# Surrogate-model predictions for known or invented materials (not simulated directly)

With ML-DFT-r2SCAN, we obtain for Ga$_{3}$In$_{4}$P$_{7}$ [#144] (temperature: 300) a mean κ$_{lat}$ at 300 K with no phonon–isotope scattering (r2SCAN phonon BTE) of 31.1 W/(m K). Calculations on MgCd2Ta2O8 [P21/c] (temperature: 300) with ML-DFT-r2SCAN yield a mean κ$_{lat}$ at 300 K with no phonon–isotope scattering (r2SCAN phonon BTE) of 2.01 W/(m K).